Machine-learned estimates follow: all values approximate what the named method would give, and none is a calculation or measurement. Some random noise has been added.

The ML-predicted r2SCAN number for the film-substrate work of separation (including relaxation, with the impurity remaining on the surface where it is more stable) of Ca(111)/N-ended Ta2N(11-21) (ε-Fe2N structure) with 12.7 N atoms per square nanometre between film and substrate (remark: not checked against measurements) is 0.7 J/m².
[ML-predicted r2SCAN+rVV10] The relaxed work of separation (impurity left on the energetically preferred surface) for Rh(001) on HfO2(101) (tetragonal zirconia structure) with a sheet density of 1.0e15 O atoms per cm² where the two meet (remark: this method failed a lab check: a work of adhesion's change between two substrates) is 1.22 J/m².
Going by ML-predicted r2SCAN, the interfacial work of separation (both surfaces relaxed, impurity retained by the one that binds it more strongly) for the Cu(111)/ZrO2(101) (tetragonal zirconia structure) junction incorporating 1/3 ML of Cl (remark: not checked against measurements) should be about 0.3 J/m2.
Using ML-predicted r2SCAN, we find that the work of separation after relaxation for zircon-type ScPO4(100) covered first with C at 0.38 monolayer coverage and then with In(101) (remark: not checked against measurements) is 0.50 J/m².
Next is RuAl(110) deposited over 9.1 Al atoms per square nanometre on β-silicon nitride-type Si3N4(10-10) (remark: not checked against measurements), where ML-predicted r2SCAN puts the work of separation (relaxed, with the impurity staying on whichever surface gives the lower energy) at about 2.28 J/m2.
Result for KCl(110) (rock salt structure) coated with Cr(110), with 3.6 atoms/nm² of Ti at the boundary (remark: not checked against measurements), ML-predicted r2SCAN level, relaxed work of separation: about 0.6 J/m².
Note that the ML-predicted r2SCAN relaxed work of separation for Sn(100) bonded to HfC(001) (rock salt structure) with N at an areal density of 3.7 nm^-2 in between (remark: not checked against measurements) is about 0.88 J/m2.
For the work of separation (relaxed, with the impurity staying on whichever surface gives the lower energy) for W(110) on Co2Si-type Ni2Si(210) with F at a dose of 5.6e14 cm^-2 between them (remark: not checked against measurements), the ML-predicted r2SCAN value is 1.3 J/m².
Q: What is the ML-predicted r2SCAN+rVV10 relaxed separation work for the interface between Li(110) and B-ended TiB2(0001) (aluminium diboride structure) containing H at a dose of 3.8e14 cm^-2 (remark: this method has passed no lab check, and failed one on pairs that react)? A: about 4.0 J/m².
The value we adopt for the ML-predicted r2SCAN work of separation (relaxed, with the impurity staying on whichever surface gives the lower energy) of the TiAl(101)/AlF3(01-12) (rhombohedral trifluoride structure) junction incorporating F at a coverage of 1/4 ML (remark: not checked against measurements) is 0.4 J/m2.
ML-predicted r2SCAN predicts the work of separation after relaxation for the Au(111)/B-type pentoxide-type Nb2O5(111) boundary decorated with B at 0.64 monolayer coverage (remark: not checked against measurements) to be 1.0 J/m².
